Machine-learning estimates, not calculations

| formula | space group | case | theory | remark | result |
|---|---|---|---|---|---|
| MgO | Fm-3m | Na substituting Mg and migrating via a Mg vacancy carrying total charge -3, rock-salt | surrogate HSE06 | - | activation energy for migration 1.99 eV |
| alpha-quartz SiO2 | P3221 | Y at a site normally held by Si in the first coordination shell of substitutional P on the Si site | ML-predicted HSE06 | - | binding energy for P_Si(+1) + Y_Si(0) → P_Si–Y_Si(+1) 0.85 eV |
| monoclinic HfO2 | - | F interstitial and a single Nb atom replacing Hf side by side | ML-estimated HSE06 | - | binding energy with pair and constituents neutral 2.83 eV |
| rhombohedral perovskite LaAlO3 | - | Ca at a La site next to a Li_Al substitution | surrogate HSE06 | - | binding energy associated with Ca_La(-1) + Li_Al(-2) → Ca_La–Li_Al(-3) -0.27 eV |
| silicon | - | 1NN complex of an extra H atom between lattice sites with one P atom in place of a host Si atom | ML-estimated HSE06 | - | fixed-charge binding energy (q = +2) -0.48 eV |
| molybdenite (MoS2) | P63/mmc | nearest-neighbor pair of P replacing a Mo atom and substitutional Nb on the Mo sublattice | estimated HSE06 | shallow levels aren't counted | -1/-2 level relative to the VBM 0.7 eV |
| cubic BN | - | iron atom occupying a boron site beside a C_N substitution | ML-predicted HSE06 | - | complex binding energy, C_N(+1) + Fe_B(+1) → C_N–Fe_B(+2) 1.65 eV |
| wurtzite GaN | - | Ba_Ga-Mn_Ga complex | ML-HSE06 | shallow levels aren't counted | ε(0/-1) referenced to the valence band edge 1.42 eV |